Machine-learning estimates for known or invented materials.

FrCr(CO3)2 in R-3 was studied in ML-r²SCAN+U, where its separation between the lowest conduction band and the next one of the same spin equals 0.09 eV.
UNb2O6 in C2/c, #15 was studied in ML-r²SCAN+U, where its separation between the lowest conduction band and the next one of the same spin equals 0.04 eV.
Rb2MnSnCl6 in Fm-3m, #225 was studied in ML-r²SCAN+U, where its separation between the lowest conduction band and the next one of the same spin equals 0.31 eV.
LiMn3(HSeO3)6(SeO3)2 in R-3, #148 was studied in ML-r²SCAN+U, where its separation between the lowest conduction band and the next one of the same spin equals 0.05 eV.
Within ML-r²SCAN+U, Ba2CrO4 in P21/m, #11 is found to have a separation between the lowest conduction band and the next one of the same spin of 0.03 eV.
Within ML-r²SCAN+U+rVV10, BaCe2Mn3Pb2Cl20 in P-1, #2 is found to have a separation between the lowest conduction band and the next one of the same spin of 0.03 eV.
CuGeSiO5 in P21/m was studied in ML-r²SCAN+U, where its separation between the lowest conduction band and the next one of the same spin equals 0.01 eV.
Within ML-r²SCAN+U, Y7Hf7CoF51 in P-4, #81 is found to have a separation between the lowest conduction band and the next one of the same spin of 0.17 eV.
Within ML-r²SCAN+rVV10, NpIn5AgAu2O12 in C2, #5 is found to have a separation between the lowest conduction band and the next one of the same spin of 0.16 eV.
TlFeTeO6 in P312, #149 was studied in ML-r²SCAN+U, where its separation between the lowest conduction band and the next one of the same spin equals 1.71 eV.
ZnMoF6 in R-3, #148 was studied in ML-r²SCAN+U, where its separation between the lowest conduction band and the next one of the same spin equals 2.33 eV.
Zn3Ga2Cr12S24 in I-4m2 was studied in ML-DFT (r2SCAN), where its separation between the lowest conduction band and the next one of the same spin equals 0.31 eV.
V2(PO4)(P2O7) in P-1, #2 was studied in ML-r²SCAN+U, where its separation between the lowest conduction band and the next one of the same spin equals 0.02 eV.
Within ML-r²SCAN+rVV10, C10H6PdN4NiS4 in P42/mmc, #131 is found to have a separation between the lowest conduction band and the next one of the same spin of 0.02 eV.
Cs2CeYTe4 in P-1, #2 was studied in ML-r²SCAN+rVV10, where its separation between the lowest conduction band and the next one of the same spin equals 0.01 eV.
Within ML-DFT (r2SCAN), In6FeSi2Se14 in P3, #143 is found to have a separation between the lowest conduction band and the next one of the same spin of 0.17 eV.
Within ML-r²SCAN+U+rVV10, MnTl3Fe8F32 in C2/m is found to have a separation between the lowest conduction band and the next one of the same spin of 0.10 eV.
Within ML-DFT (r2SCAN), KOsBeH7 in P1 is found to have a separation between the lowest conduction band and the next one of the same spin of 0.26 eV.
Within ML-r²SCAN+U, FeVF5 in P42/mnm is found to have a separation between the lowest conduction band and the next one of the same spin of 0.02 eV.
Within ML-r²SCAN+rVV10, Rb2PbUS4 in P2/m is found to have a separation between the lowest conduction band and the next one of the same spin of 0.12 eV.
CsRb7Eu4P4W4O32 in Pm was studied in ML-DFT (r2SCAN), where its separation between the lowest conduction band and the next one of the same spin equals 0.02 eV.
Within ML-DFT (r2SCAN), Rb3NaIrO4 in P4/mmm, #123 is found to have a separation between the lowest conduction band and the next one of the same spin of 0.02 eV.
Within ML-r²SCAN+U+rVV10, LiTlMnCl6 in P312, #149 is found to have a separation between the lowest conduction band and the next one of the same spin of 1.38 eV.
AgVF4 in I41md, #109 was studied in ML-r²SCAN+U, where its separation between the lowest conduction band and the next one of the same spin equals 0.07 eV.